# Estimates from a network trained on simulations for known or invented materials (not simulated directly)

Compound & Space group & Case & Method & Remark & Result \\
\hline
Pd (111)/LiTaO$_3$ (11$\bar{2}$0) interface & - & - & ML-r2SCAN+rVV10 & this method failed a lab check & work of separation 1.26 J/m² \\
Ho1 Mo1 O6 Sr2 & P2$_1$/c & - & ML-r2SCAN+U & - & bulk modulus 150 GPa \\
TbScTe3 & Cm & neutral Te vacancy, Te-rich & ML-r2SCAN+rVV10 & - & defect formation energy 3.37 eV \\
Ca3 Mn5 O30 Ti3 W6 & P$\bar{1}$ & - & ML-r2SCAN+U and HSE06 & - & static permittivity 28.9 \\
largely disordered Hf$_3$Pt on top of a-SiO$_2$ & - & - & ML-r2SCAN & a learned potential made the glass & unrelaxed work of separation 3.41 J/m² \\
Cu$_3$Au (111)/polar orthorhombic hafnia-type ZrO$_2$ (110) interface & - & - & ML-r2SCAN+rVV10 with HSE06 band edges & - & electron barrier 2.34 eV \\
Al1 As8 Ga7 & F$\bar{4}$3m & - & ML-r2SCAN & - & mean linear thermal expansion at 300 K 6.2 ppm/K \\
Pn-3m Cu2O(110) on P63/mmc Tm(0001), fit 2 & - & - & ML-r2SCAN+rVV10 & this method failed a lab check & work of separation 4.59 J/m² \\
Ag1 Cu1 Fe1 & Imm2 & - & ML-r2SCAN & - & energy of formation 0.17 eV per atom \\
ZrH on InP(001) & - & - & ML-r2SCAN & - & interface energy -0.93 J/m² \\
a-Ta$_{0.38}$Na$_{0.36}$Hf$_{0.26}$O$_{1.65}$ & - & - & ML-r2SCAN with HSE06's shift & a learned potential made the glass; this method failed a lab check & estimated Tauc gap 4.99 eV \\
stack with a mixed oxide of cesium (75%) and dysprosium (25%) between amorphous SiO$_2$ and amorphous HfO$_2$ & - & - & ML-r2SCAN & a learned potential made the glass; this method failed a lab check; the HfO2 is largely crystalline & threshold shift -1.769 V \\
PtCoO$_2$ (01$\bar{1}$2) [R$\bar{3}$m]/Si$_3$Ge (110) [P$\bar{4}$m2] [diamond structure (100)] & - & - & ML-r2SCAN+rVV10 & this method failed a lab check & work of separation 2.34 J/m² \\
Ag1 Ge1 Te3 Y1 & R3m & - & ML-r2SCAN & - & shear modulus 17.8 GPa \\
KS$_2$O$_3$ (potassium tetrathionate) & Cc & hydrogen interstitial (H$_{\mathrm{i}}$), in the growth limit that most favours this defect & ML-r2SCAN with HSE06 band edges & further charges may be stable & formation energy with Fermi level in mid gap 1.38 eV \\
β-Al$_x$In$_{1-x}$GaO$_3$ (x = 0.75)/β-(Al$_x$Ga$_{1-x}$)$_2$O$_3$ (x = 0.75) interface, coherently strained to ($\bar{2}$01)-oriented β-Al$_{0.75}$In$_{0.25}$GaO$_3$ & - & - & an ML model of a dielectric-dependent hybrid + SOC & this method failed a lab check & electron barrier from the first layer into the second 0.65 eV \\